Provenance: each value below was estimated by a machine-learned model emulating the named method, and none was calculated or measured. Some random noise has been added.

Based on estimated r2SCAN+rVV10, the relaxed work of separation (cost per unit area of detaching the film, with the impurity on the more favourable face) for Sr-ended SrHfO3(101) (orthorhombic perovskite structure) coated with Pd(001), with C at 9.0 atoms per nm² at the boundary (remark: this method failed a lab check: a work of adhesion's change between two substrates) is estimated at 1.4 J/m².
Question: For the Zn vacancy as a nearest neighbour of an extra Cr atom between lattice sites in ZnSe, what is the binding energy (cost of moving the two defects far apart, all species neutral) in estimated HSE06? Answer: about 4.5 eV.
Based on estimated HSE06, the pair binding energy for the first-neighbour pair formed by the Ca_C substitutional defect and a vacant lattice site in diamond (remark: all defects neutral) is estimated at about 8.3 eV.
The relaxed adhesion energy (work per area to split the interface, minimized over which surface keeps the impurity) that estimated r2SCAN assigns to Sr-ended SrMoO3(001) (cubic perovskite structure) covered first with N at a coverage of 0.85 ML and then with Cu(001) (remark: not checked against measurements) is 0.10 J/m².
The estimated HSE06 value of the binding energy (neutral pair relative to its separate neutral parts, positive if bound) for an interstitial Zn atom immediately neighbouring an extra Ni atom between lattice sites in SiGe, ordered as zinc blende (the real alloy is random) is 0.8 eV.
For Hf on the Ge sublattice with a single Zn atom replacing Si as its nearest neighbour in SiGe, ordered as zinc blende (the real alloy is random), the defect-pair binding energy (all species neutral, positive for attraction) expected from estimated HSE06 is about 0.8 eV.
